Estimated by a model fitted to DFT

{"compound": "ScS(100) (Fm-3m)/TaN(10-11) (P-6m2)", "method": "ML-estimated r2SCAN+rVV10", "work of interfacial separation [J m⁻²]": 2.84}
{"compound": "La-terminated La2SiO5(010) (X1 oxyorthosilicate type) with an AgMg(110) overlayer", "method": "ML-estimated r2SCAN+rVV10", "remark": "this method failed a lab check: a work of adhesion's change between two substrates", "work of separation (WoS) [J m⁻²]": 0.89}
{"compound": "Ti2AlC(0001) (P6_3/mmc)/In2Si2O7(110) (C2/m)", "method": "ML-estimated r2SCAN+rVV10", "remark": "this method failed a lab check: work of separation", "work of interfacial separation [J m⁻²]": 3.72}
{"compound": "VTc(100) (Pm-3m)/HgIn(10-14) (R-3m)", "method": "ML-estimated r2SCAN+rVV10", "work of interfacial separation [J m⁻²]": 3.02}
{"compound": "TbHg(100) (Pm-3m)/AlInN2(010) (Pmc2_1) [wurtzite (10-10)]", "method": "ML-estimated r2SCAN+rVV10", "remark": "this method failed a lab check: work of separation", "work of interfacial separation [J m⁻²]": 2.77}
{"compound": "I-42m Ag2ZnSnS4(001) on Pmc21 InGaN2(010) [wurtzite (10-10)]", "method": "ML-estimated r2SCAN+rVV10", "work of interfacial separation [J m⁻²]": 1.03}
{"compound": "Hf2Te(001) (C2/m)/ZrW2(100) (Fd-3m)", "method": "ML-estimated r2SCAN+rVV10", "work of interfacial separation [J m⁻²]": 2.5}
{"compound": "Nb(111) (Im-3m)/V5Si3(101) (I4/mcm)", "method": "ML-estimated r2SCAN+rVV10", "work of interfacial separation [J m⁻²]": 4.43}